Surrogate-model predictions

Q: What does ML-predicted r²SCAN+rVV10 give for the Ge(110)/CoF2(100) interface?
A: The ideal work of separation (W_sep) is 0.9 J m-2.

Q: What does ML-predicted r²SCAN+rVV10 give for the δ-NbN(100)/ZrGeO4(001) interface (remark: this method failed a lab check: work of separation)?
A: The ideal work of separation (W_sep) is 1.4 J m-2.

Task: estimate the ML-predicted r²SCAN+rVV10 result for P4/mmm MnIr(110) on Pm-3m LaZn(100).
Answer: ideal work of separation (W_sep) 3.7 J m-2

Q: What does ML-predicted r²SCAN+rVV10 give for the KPrS2(10-14)/BaMg2Bi2(0001) interface?
A: The ideal work of separation (W_sep) is 0.7 J m-2.